At the ML-r2SCAN+rVV10 level, triclinic La3Cr2N6 in No. 1 shows a largest atomic magnetic moment of 1.24 Bohr magnetons.
According to ML-r2SCAN+U, orthorhombic As2MoO6 in No. 60 has a largest atomic magnetic moment of 0.80 Bohr magnetons.
According to ML-r2SCAN meta-GGA, trigonal Ga3Co7 in No. 150 has a largest atomic magnetic moment of 1.93 Bohr magnetons.
According to ML-r2SCAN meta-GGA, WBe3Co8Ga4 in P4/mmm has a largest atomic magnetic moment of 0.91 Bohr magnetons.
At the ML-r2SCAN meta-GGA level, tetragonal MnTa12Si23 in No. 123 shows a largest atomic magnetic moment of 2.18 Bohr magnetons.
According to ML-r2SCAN meta-GGA, tetragonal CuNi6In in No. 123 has a largest atomic magnetic moment of 0.63 Bohr magnetons.
At the ML-r2SCAN meta-GGA level, rhombohedral Zr2Sc7Ga5Fe2Co2 in No. 166 shows a largest atomic magnetic moment of 2.13 Bohr magnetons.
At the ML-r2SCAN+U+rVV10 level, monoclinic Ni3ZrO5 in No. 14 shows a largest atomic magnetic moment of 1.66 Bohr magnetons.